{"compound": "lithium indium gallium iodide LiInGaI3", "space_group": "P21/m", "method": "ML-r²SCAN+rVV10", "mean electron effective mass [electron masses]": 0.51}